Within ML-HSE06+SOC, Al0.5625Ga0.4375P/In0.125Al0.875As on GaAs(110) (remark: this method failed a lab check) is found to have a VBO (Al$_{0.5625}$Ga$_{0.4375}$P − In$_{0.125}$Al$_{0.875}$As) of -0.25 eV.